Estimated by a model fitted to DFT

* SrPd5(11-21)/Cd(0001): ML-r2SCAN+rVV10 W_sep 2.41 J/m²
* Pd(111)/YVO4(100) stack: ML-r2SCAN+rVV10 (remark: this method failed a lab check: a work of adhesion's change between two substrates) W_sep 0.93 J/m²